Predictions of a model fitted to DFT (not first-principles results):

ScRb9GeBr11Cl3 (P-1)
functional: ML-HSE
estimated energy band gap: 4.35 eV

C11H12N4O7S (P-1)
functional: ML-r2SCAN+rVV10
formation energy per atom: -0.28 eV/atom

Zn2U2Ba7Se2O21 (R3m)
functional: ML-r²SCAN
direction-averaged phonon thermal conductivity of the isotopically pure crystal at 300 K from the Boltzmann transport equation with r2SCAN: 1.40 W m⁻¹ K⁻¹

NiTiSi (P-62m)
functional: ML-r²SCAN
ωp: 1.52 eV

Mo9NiSi6 (I-42m), neutral Ni vacancy, Ni-rich
functional: ML-r²SCAN
formation enthalpy: 1.36 eV

Zn2V2O7(021) (C2/m) deposited on La2Pd2O5(100) (P42/m)
functional: ML-r2SCAN+rVV10 with HSE06 band edges
VBM of the film relative to the substrate: -1.68 eV

Pt(111) contact to 1L PbI2
functional: ML-r2SCAN+rVV10 with HSE06 band edges
remark: this method failed a lab check
electron barrier height: 0.59 eV

P3221 SiO2(10-10) on R-3 Zn2SiO4(21-31)
functional: ML-r2SCAN+rVV10 with HSE06 band edges
VBM of the film relative to the substrate: -0.81 eV

Si3Ge(112) (P-4m2) [diamond structure (110)] deposited on Hf2N2S(01-11) (P-3m1)
functional: ML-r2SCAN+rVV10 with HSE06 band edges
VBM of the film relative to the substrate: 1.06 eV

Pt6Pd3SnBa(1 0 -1) surface (C2/c)
functional: ML-r²SCAN
vacuum work function: 3.99 eV

amorphous GeSiTeSe (atomic ratio Ge:Si:Te:Se = 10:7:71:12)
functional: an ML model of a learned potential
mass per unit volume: 5.07 g cm⁻³

crystalline HfMo electrode on a-ZrO2
functional: ML-r²SCAN
remark: a learned potential made the glass
W_sep (unrelaxed): 4.16 J/m2

amorphous Ga16.8Si9.8Mg8.2Sr6.1O59.1
functional: ML-r2SCAN with HSE06's shift
remark: a learned potential made the glass; this method failed a lab check
estimated Tauc optical gap: 4.38 eV

Ni13Li10C18 (I-43m)
functional: ML-r²SCAN
remark: without LO-TO splitting
maximum zone-center phonon frequency (no LO-TO splitting): 1589 cm^-1

In0.3125Al0.6875As0.3125Sb0.6875/Si0.5Ge0.4375Sn0.0625 heterostructure, coherently strained to (001)-oriented GaAs
functional: ML-HSE06 + spin-orbit coupling
remark: this method failed a lab check
CBM of the second layer relative to the first layer: -0.08 eV

bromine in silver at 900 K
functional: ML-r²SCAN
grain boundary segregation free energy: -0.49 eV